| Crystal | Space group | Theory | Predicted band gap with spin-orbit coupling [eV] |
|---|---|---|---|
| Cd3Ga2Se6 | Cm | ML-hybrid DFT (HSE06) | 1.5 |
| dicalcium stannide | C222_1 | ML-hybrid DFT (HSE06) | 0.4 |
| Gd2Mn2TeSeO12 | P-1 | ML-DFT (r2SCAN) | 2.0 |
| NaSn2InBr6 | R3 | ML-hybrid DFT (HSE06) | 2.6 |
| K2UZrS4 | P2/m | ML-DFT (r2SCAN) | 0.0 |
| Ca2Pd4InFe3 | P-4m2 | ML-r2SCAN+rVV10 | 0.0 |
| LiBaBiTeO6 | F-43m | ML-hybrid DFT (HSE06) | 3.1 |
| IST | I4/mmm | ML-r2SCAN+rVV10 | 0.0 |
| NaInSiO4 | Pnma | ML-hybrid DFT (HSE06) | 4.8 |
| BaNbSbO6 | P-31c | ML-DFT (r2SCAN) | 3.1 |
| CdInPSe | I2_12_12_1 | ML-hybrid DFT (HSE06) | 1.3 |
| CsBa2Ni2F9 | R3m | ML-hybrid DFT (HSE06) | 6.3 |
| YScCo2Se3S3 | P2/m | ML-GW (G0W0@r2SCAN) | 0.8 |
| Fr4TlF5 | I4 | ML-hybrid DFT (HSE06) | 5.2 |
| La4Au4Br11Cl3 | P-1 | ML-r2SCAN+rVV10 | 2.3 |
| LaRuGa3 | I4mm | ML-DFT (r2SCAN) | 0.0 |